| Compound | Space group | Theory | Predicted VBM–CBM gap [eV] |
|---|---|---|---|
| Au2Ge2O7 | I-42d, No. 122 | ML-r2SCAN+rVV10 | 2.05 |
| Y2Hf9In6GeC2 | P-4m2, No. 115 | ML-r²SCAN | 0.00 |